Surrogate-model predictions

| Formula | Space group | System | Method | Result |
|---|---|---|---|---|
| 4H-SiC | P63mc | Be on Si's site next to vanadium (V, which isn't a vacancy) on Si's site | ML-estimated DFT-HSE06 | E<sub>bind</sub> for (Be<sub>Si</sub>–vanadium<sub>Si</sub>)<sup>-2</sup> from Be<sub>Si</sub><sup>-2</sup> + vanadium<sub>Si</sub><sup>0</sup> (positive if bound) 0.31 eV |
| monoclinic HfO2 | - | Se on O's site next to interstitial K | ML-estimated HSE06 | binding energy for Se_O(+6) + K_i(+1) → Se_O–K_i(+7) -1.07 eV |